# Output of a DFT surrogate for known or invented materials (not simulated directly)

[ML-r²SCAN] CdTe (110)–Mg2Cu interface: interface energy = 0.0 J/m²
[ML-r2SCAN+rVV10 with HSE06 band edges] ordered Mg0.5Hg0.25Zn0.25Te [I-4, tetragonal], point defect V(Te), in the growth regime where the defect forms most readily (remark: further charges may be stable): formation energy with Fermi level in mid gap = 2.2 eV